Estimates for ideal, clean interfaces

rhombohedral NiS(11-20) on a tetragonal Sn(100) substrate; ML-estimated r²SCAN+rVV10; work of separation: 1.2 J/m²
hexagonal Re(0001) on an orthorhombic Na2PtO2(011) substrate; ML-estimated r²SCAN+rVV10 (remark: this method failed a lab check: work of separation); work of separation: 0.8 J/m²
D03 LaMg3(110) on a cubic GaSb(110) substrate; ML-estimated r²SCAN+rVV10 (remark: this method failed a lab check: work of separation); work of separation: 1.6 J/m²
C15 YNi2(100) on a hexagonal V2AlC(0001) substrate; ML-estimated r²SCAN+rVV10; work of separation: 4.1 J/m²
tetragonal Co2B(110) on a tetragonal Zr3GeO8(001) substrate; ML-estimated r²SCAN+rVV10 (remark: this method failed a lab check: work of separation); work of separation: 2.2 J/m²
trigonal TiTe2(0001) on a cubic CeO2(111) substrate; ML-estimated r²SCAN+rVV10 (remark: this method failed a lab check: work of separation); work of separation: 0.5 J/m²
tetragonal ZnSnP2(110) on a cubic BaSnO3(110) substrate; ML-estimated r²SCAN+rVV10; work of separation: 1.5 J/m²
P63/mmc Sc2O2S(0001) on R3m Sb2TeSe2(0001); ML-estimated r²SCAN+rVV10; work of separation: 0.3 J/m²